Surrogate-model predictions

monoclinic HfO2 (space group P21/c), As on Hf's site next to Be on Hf's site by estimated HSE06 -> binding energy of the pair in charge state -5 -0.58 eV
wurtzite AlN, Ga on Al's site next to interstitial Fe by surrogate HSE06 -> complex binding energy with E_F at mid-gap 0.05 eV